# Learned estimates of DFT results for possibly hypothetical materials (not simulated directly)

| crystal | symmetry | method | plasma energy [eV] |
|---|---|---|---|
| La2Mg7Sn2Pd5 | I4/mmm | ML-DFT-r2SCAN | 3.8 |